Properties predicted by machine learning for real and hypothetical materials (not simulated directly)

formula; symmetry; system; theory; remark; result
hexagonal lanthanum nickel gallium germanide (La₃NiGa₃Ge₂); P6̄2m, no. 189; -; ML-r²SCAN; -; real dielectric function ε_1(633 nm) 4.3
tetragonal Hf₁₅SiMoO₃₅; I4̄2m, no. 121; -; ML-r2SCAN shifted to the HSE06 gap; -; refractive index n (λ = 589 nm) 2.15
monoclinic tantalum cadmium cobalt selenide (TaCdCoSe₄); Pm, no. 6; -; ML-r2SCAN+rVV10; -; average volume per atom 22.4 Å3/atom
tetragonal Ba-Cu-Ga compound Ba₅Cu₂Ga; I4/mcm, no. 140; -; ML-r²SCAN; -; A^U 0.37
orthorhombic Y-Ir-Al compound YIr₂Al₄; Pnma, no. 62; (101) facet; ML-r²SCAN; -; isotropic surface stress f (tensile positive) 1.24 N/m
HfCo6Ge6; P6/mmm; -; ML-r²SCAN; -; cohesive energy (E_coh) 4.64 eV atom⁻¹
monoclinic yttrium lead iron oxide (Y₂PbFeO₆); P2₁/c, no. 14; -; ML-r2SCAN+U and HSE06; -; highest polar LO phonon frequency 606 1/cm
orthorhombic cesium tungsten hydride (Cs₃WH₇); Fmmm, no. 69; -; ML-r2SCAN shifted to the HSE06 gap; -; ideal PCE at 0.5 μm absorber thickness (direct transitions only) 3.9 %
hexagonal perovskite Ba₅Nb₄O₁₅ (0001) with a hexagonal WN (101̄2) overlayer; -; -; ML-r2SCAN+rVV10; -; shortest nearest-neighbor distance across the interface 1.96 Å
78ZnO-13Ga₂O₃-9SiO₂ glass (mol%); -; -; ML-r2SCAN+rVV10; a learned potential made the glass; bond length averaged over all bonds 1.931 Å
orthorhombic Ca-La-Pd-Al compound CaLaPd₂Al₄; Amm2, no. 38; -; ML-r²SCAN; -; reflectance at a wavelength of 633 nm 53.2 %
tetragonal titanium iron manganese silicide (TiFeMnSi₂); I4̄m2, no. 119; -; ML-r²SCAN; -; elastic modulus (E) 185 GPa